Pd6Au2Si in Amm2 | ML-r²SCAN | reflectivity at 650 nm 62.8 %
Cu6In in R-3 | ML-r²SCAN | reflectivity at 650 nm 84.9 %
Fe4Ni3Ru3 in P4/mmm | ML-r²SCAN | reflectivity at 650 nm 66.2 %
La2Pd4Ga3 in Cmce | ML-r²SCAN | reflectivity at 650 nm 54.7 %
Zr5NbRh4 in P4/mmm | ML-r²SCAN | reflectivity at 650 nm 61.4 %
Ca2GaCl in P21/m | ML-r²SCAN+rVV10 | reflectivity at 650 nm 45.6 %
YScTa2As4 in P2/m | ML-r²SCAN | reflectivity at 650 nm 41.3 %
Sr3Mg2Rh in Cmmm | ML-r²SCAN | reflectivity at 650 nm 56.6 %
Zr6PtBi2 in P-62m | ML-r²SCAN | reflectivity at 650 nm 56.0 %
Si3Ru4Pt3Rh4Au3 in Pnma | ML-r²SCAN | reflectivity at 650 nm 66.5 %
Ca8Cd6In6Cu3 in P3221 | ML-r²SCAN | reflectivity at 650 nm 66.7 %
Pd10ZnS3 in P-3m1 | ML-r²SCAN | reflectivity at 650 nm 52.8 %
FeIr3RuPt3 in Immm | ML-r²SCAN | reflectivity at 650 nm 76.2 %
LaAg4Pt in Pmma | ML-r²SCAN | reflectivity at 650 nm 59.8 %
TiNiSi2 in P4/mmm | ML-r²SCAN | reflectivity at 650 nm 52.2 %
Nb2Cu2Mo3As6Au3 in P-6m2 | ML-r²SCAN+rVV10 | reflectivity at 650 nm 50.2 %
La6ZnGe2Au in R3 | ML-r²SCAN | reflectivity at 650 nm 56.0 %
Hf4ZnC2Sb in P-6m2 | ML-r²SCAN | reflectivity at 650 nm 59.1 %
YGa3Al2 in C2/m | ML-r²SCAN | reflectivity at 650 nm 68.5 %
TiPtCu4 in F-43m | ML-r²SCAN | reflectivity at 650 nm 52.8 %
CaRhSn3 in I4mm | ML-r²SCAN | reflectivity at 650 nm 56.6 %
Sc3Al3SbAs5 in P2/c | ML-r²SCAN | reflectivity at 650 nm 43.4 %
CeScInGa in F-43m | ML-r²SCAN | reflectivity at 650 nm 57.8 %
YRhN in Cmcm | ML-r²SCAN | reflectivity at 650 nm 51.4 %